Estimates, from a fitted model

For each compound: ML-estimated band gap [eV]; ML-estimated bulk modulus [GPa]; ML-estimated enthalpy of formation from the elements [eV/atom]; ML-estimated room-temperature thermal conductivity [W/(m K)]; ML-estimated modulus of elasticity [gigapascals]
Mg6 S8 Zr1, 3.2 63 -1.71 2.2 98
O2 P1 Sr1 Ta1, 1.3 123 -2.52 3.5 190
Sc0.3In0.7OI, 2.5 33.2 -1.76 2.0 45.0
Ba0.89Y0.11SnS3, 2.0 45.6 -1.37 0.77 59
Sr2Ni0.9Zn0.1TeO6 (C2/m), 3.9 141 -2.27 2.6 128
NaSnSbTe4, 0.62 21.4 -0.37 0.45 25.3
Lu0.6Fe0.4VO4, 2.0 117 -2.68 3.3 122
CuIr0.01Rh0.99O2, 1.9 182 -0.81 12 127
Pb0.3Ba0.7BiO2I, 2.7 35.3 -1.71 0.73 46.5
Co2Si0.8Ge0.2O4, 3.7 151 -2.01 3.3 157
Al0.19Ga0.81NO0.052, 3.7 200 -0.95 22 273
CsSbP2Se6, 2.1 17.8 -0.46 0.63 22.3
La2 O6 Rb1 Ta1, 4.6 84 -3.33 1.7 111
Hf0.99Co0.01S2 (P-3m1), 2.0 38.3 -1.76 7.5 66
Nd0.9Lu0.1SeBO2, 3.2 55 -2.73 2.6 58
I6 Se1 Tl2 (P2_1/c), 1.2 16.4 -0.27 0.42 17.9
Cr1 Mn1 O6 Te1, 2.0 182 -1.77 9 245
Ir1 Mn1 O4, 0.67 268 -1.33 16 271
LiLa0.05Ga0.95O2 (Pna2_1), 5.5 92 -2.38 9 121
CuCSNCl0.0004I0.0096, 3.8 39.6 0.16 2.6 42.1
F1 Li1 Se1 Sr1, 4.3 51 -2.72 2.6 76
Ca2 Cu1 O7 Si2, 3.5 100 -2.94 3.4 104
Al1 Ca1 Cd1 F8 Li1, 8.6 74 -3.48 1.9 80
Br4 I2 Te1 Tl2, 1.7 17.5 -0.54 0.37 20.2